crystal, symmetry, theory, reflectance at 450 nm [%]
Sr2Ce3Ga2P5Rh13, P-1, ML-DFT (r2SCAN), 49.3
CaAgSb (calcium silver antimonide), P-62m, ML-DFT (r2SCAN), 51.3
Sc3Co2Al7 intermetallic, R-3m, ML-DFT (r2SCAN), 49.9
CuSbTe4, P2/m, ML-r²SCAN+rVV10, 64.1
Ba2PtAg3Cu4 intermetallic, P-4m2, ML-DFT (r2SCAN), 48.6
Ti2V3In, R-3m, ML-DFT (r2SCAN), 52.9
Pd5PAs, P4/mmm, ML-DFT (r2SCAN), 50.1
SrZnAs (strontium zinc arsenide), P3m1, ML-r²SCAN+rVV10, 36.7